Calculated results with some random noise added

crystal & symmetry & case & functional & remark & result \\
\hline
wurtzite GaN & - & As_N-F_i complex & approximate HSE06 & the host may rearrange around As_N–F_i(+1); As_N–F_i can rearrange into a lower defect; the host may rearrange around As_N–F_i(+3) & ε(+3/+1) − E_V 0.78 eV \\
hexagonal La2O3 & P-3m1 & Si-on-La substitution immediately neighbouring an empty O lattice site & approximate HSE06 & - & position of the +1/-1 level above the VBM 5.01 eV \\
monoclinic Ga2O3 & - & nearest-neighbor pair of Zr replacing a Ga atom and Li on the Ga site & approximate HSE06 & - & binding energy (positive if they attract) (Li_Ga(0) + Zr_Ga(+1) → Li_Ga–Zr_Ga(+1)) 0.28 eV \\
diamond cubic Si & Fd-3m & Te on Si's site next to interstitial N & approximate HSE06 & - & binding energy in the neutral charge state 1.71 eV \\
Y3Al5O12 & Ia-3d & Co migration by the interstitial mechanism, garnet, charge 0, unpaired electrons: 1 & approximate r2SCAN & - & migration barrier (in all three dimensions) 0.25 eV \\
Ir (iridium) & - & vacancy-mediated vanadium diffusion on the Ir sublattice & approximate r2SCAN meta-GGA & - & 3D migration barrier 2.66 eV \\
Hf0.5Zr0.5O2 in hafnia's polar orthorhombic form, with Hf and Zr in alternate (001) planes & - & C substituting for O next to Ta replacing a Hf atom & approximate HSE06 & the host may rearrange around C_O–Ta_Hf(+7); C_O–Ta_Hf(+7) may not be converged & position of the +7/+3 level above the VBM 2.46 eV \\
monoclinic HfO2 & - & first-neighbour pair formed by substitutional Lu on the Hf site and the Li_i defect & approximate HSE06 & some electrons of Lu_Hf–Li_i(-1) may be the host's own; some electrons of Lu_Hf–Li_i(-2) may be the host's own & position of the -1/-2 level above the VBM 5.77 eV \\
orthorhombic Si2N2O & - & complex of nitrogen replacing an oxygen atom and a vacancy on the oxygen site & approximate HSE06 & - & +2/+1 level relative to the VBM 0.45 eV \\
ZnTe & - & interstitially diffusing Al in the +1 charge state, zinc-blende & approximate r2SCAN & - & energy barrier for diffusion (excluding formation) (in all three dimensions) 1.11 eV \\
GaP & F-43m & Hf migration by the vacancy mechanism, zinc-blende, on Ga's site, paired with a vacancy of Ga, charge -2 & approximate HSE06 & - & kinetic barrier to long-range diffusion (in all three dimensions) 2.09 eV \\
In2O3 & - & interstitial Mn with charge +2, bixbyite, unpaired electrons: 5 & approximate HSE06 & - & activation energy for migration (in all three dimensions) 1.06 eV \\
α-quartz SiO2 & - & vacant oxygen site beside phosphorus in place of one silicon atom & approximate HSE06 & - & energy lowering upon pairing, P_Si(+1) + v_O(0) → P_Si–v_O(+1) 0.74 eV \\
fluorite CaF2 & - & nearest-neighbor pair of Y replacing a Ca atom and substitutional Y on the Ca sublattice & approximate HSE06 & the host may rearrange around Y_Ca–Y_Ca(0) & neutral complex dissociation energy 0.62 eV \\
θ-Al2O3 & - & one N atom in place of a host O atom in the first coordination shell of a vacancy on the Al sublattice & approximate HSE06 & N_O–v_Al can rearrange into a lower defect & location of ε(+1/0) above the valence band edge 2.55 eV \\
GaAs & F-43m & Fe in interstitial configuration in charge state +1, zinc-blende, unpaired electrons: 3 & approximate r2SCAN & The search reached its limit of time before it had tried every likely hop, so a lower path is likelier than usual & long-range migration barrier (in all three dimensions) 0.23 eV \\